Learned estimates of DFT results for real and hypothetical materials (not simulated directly):

Al4Na14O13 in P21/c, (010) facet by ML-r2SCAN -> γ_surf 0.80 J/m^2
Y2Ir4GaPb in P-3m1, (0001) surface by ML-RPBE -> Ead of N using RPBE -0.44 eV
amorphous Si29.3Nb7.8O32.7N30.2 by ML-r²SCAN+rVV10 (remark: a learned potential made the glass) -> formation energy E_f -1.94 eV/atom
Ir3Cu in Pm-3m, (111) facet by ML-RPBE -> ΔE_COOH* (RPBE) -0.69 eV
Ru3SnPb4O12 in I4mm, Ru vacancy by ML-HSE06 (remark: further charges may be stable) -> ε(0/1+) − Ev 0.31 eV
C8H6BrCl3O in P-1, neutral O vacancy, O-rich regime by ML-r²SCAN+rVV10 -> defect formation enthalpy ΔHf 2.66 eV
SrCu3S3 in P3212 by ML-r2SCAN -> E_f -0.86 eV/atom
ReSr2C2 in Pnma, (210) facet by ML-r2SCAN -> work function Φ 2.64 eV
chalcopyrite SnBeP2 by ML-r2SCAN -> r2SCAN-BTE orientationally averaged lattice thermal conductivity at 300 K in the isotopically pure limit 40 W/m·K
Au2Hg4Ag4Mg2S21 in P21/c by ML-r²SCAN+U -> E_f -0.31 eV/atom
ZrTa2Ti2TeC3 in P-3m1, neutral C vacancy, C-rich by ML-r2SCAN -> defect formation enthalpy ΔHf 2.45 eV
Be(0001) coating on Ti-terminated Ti2AlN(0001) (211 MAX type) by ML-r²SCAN+rVV10 (remark: this method failed a lab check) -> interface separation energy 4.67 J/m^2